Neural-network predictions for possibly hypothetical materials (not calculations):

compound & space group & system & theory & surface formation energy [J/m^2] \\
\hline
Ba3HfV2O9 & P-3m1 & (10-12) surface & ML-r²SCAN & 1.02 \\
Mo2ReOs (110) & Fm-3m, no. 225 & - & ML-r²SCAN & 2.84 \\